| formula | space group | case | theory | remark | result |
|---|---|---|---|---|---|
| platinum monobismuthide (PtBi) | Pnma, no. 62 | - | ML-r2SCAN+rVV10 | - | bulk modulus B 117 GPa |
| Li2NiP2S6 | P312, no. 149 | v_P | ML-r2SCAN+rVV10 with HSE06 band edges | further charges may be stable | (-/0) level relative to the valence band maximum 1.70 eV |
| Ni4Si7 | R-3m | - | ML-r2SCAN | - | modulus of rigidity (G) 73 GPa |
| film of In(101) [I4/mmm] on MgGeP2(101) [I-42d], fit 2 | - | - | ML-r2SCAN+rVV10 with HSE06 band edges | this method failed a lab check | ΦBn 1.01 eV |